These calculated values have been blurred a little, so none is exact

InGaZnO4 (space group P2/m), Ga on Zn's site next to W on In's site, an ordered alloy; approximate HSE06 (remark: Ga_Zn–W_In(+4) may not be converged; W_In(+3) may not be converged); binding energy of the complex formed via Ga_Zn(+1) + W_In(+3) → Ga_Zn–W_In(+4) -0.45 eV
silicon, C_Si-Sn_Si pair; approximate HSE06; binding energy of the pair in charge state 0 -0.15 eV
wurtzite AlN, Be on Al's site next to Zn on Al's site; approximate HSE06; binding energy (attraction positive) for Be_Al(0) + Zn_Al(0) → Be_Al–Zn_Al(0) -0.09 eV
4H-SiC (space group P63mc), S_C substitutional defect directly beside the Si-on-C substitution; approximate HSE06; neutral complex dissociation energy -0.21 eV
α-Al2O3, C_Al-Ca_Al pair; approximate HSE06 (remark: C_Al–Ca_Al(-6) can rearrange into a lower defect; C_Al–Ca_Al(-6) has rearranged away from the named sites; the host may rearrange around C_Al–Ca_Al(-6); C_Al–Ca_Al(-6) may not be converged; the host may rearrange around C_Al(-3)); binding energy at E_F = the conduction band's bottom 0.76 eV
zinc-blende SiGe, Sn_Ge-Sn_Ge pair, an ordered alloy; approximate HSE06 (remark: Sn_Ge–Sn_Ge(0) can rearrange into a lower defect; Sn_Ge(0) can rearrange into a lower defect); binding energy, neutral complex from neutral partners 0.11 eV
monoclinic HfO2 (space group P21/c), S_O-Cu_i complex; approximate HSE06 (remark: a level of S_O–Cu_i may be missing); energy lowering upon pairing, S_O(0) + Cu_i(+1) → S_O–Cu_i(+1) 0.93 eV
HfZrO4 (space group Pc), substitutional Sc on the Hf sublattice next to Si at a Hf site, an ordered alloy; approximate HSE06 (remark: the host may rearrange around Sc_Hf–Si_Hf(+1); the host may rearrange around Sc_Hf(+1)); pair binding energy for a Fermi level at the host's own trapped hole's level -0.23 eV